Estimated by a model fitted to DFT

According to estimated r2SCAN+rVV10, R-3m Bi(0001) on Im-3m W(110) has an interface separation energy of 1.52 J/m2.
According to estimated r2SCAN+rVV10, SnF<sub>3</sub> (111) [Fm-3m]/Cs<sub>2</sub>GeF<sub>6</sub> (111) [Fm-3m] has an interface separation energy of 0.25 J/m2.
According to estimated r2SCAN+rVV10, TiN (100) [Fm-3m]/NiSb<sub>2</sub> (101) [Pnnm] has an interface separation energy of 0.95 J/m2.
At the estimated r2SCAN+rVV10 level, the Y (0001)–anti-rutile-type Ti<sub>2</sub>N (111) interface (remark: this method has passed no lab check, and failed one on pairs that react) shows a work of interfacial separation per unit area of 2.53 J/m2.
At the estimated r2SCAN+rVV10 level, HoHg (100) [Pm-3m]/LuIr<sub>2</sub> (110) [Fd-3m] shows an interface separation energy of 4.09 J/m2.
According to estimated r2SCAN+rVV10, R-3c Al2O3(0001) on R-3m Bi2Te2S(0001) has an interface separation energy of 0.37 J/m2.
At the estimated r2SCAN+rVV10 level, MgB<sub>2</sub> (10-10) [P6/mmm]/MgH<sub>2</sub> (100) [P4<sub>2</sub>/mnm] (remark: this method failed a lab check: work of separation) shows an interface separation energy of 3.3 J/m2.
At the estimated r2SCAN+rVV10 level, the Cu (001)–ilmenite-type MgTiO<sub>3</sub> (10−14) interface (remark: this method failed a lab check: a work of adhesion's change between two substrates) shows a work of interfacial separation per unit area of 1.03 J/m2.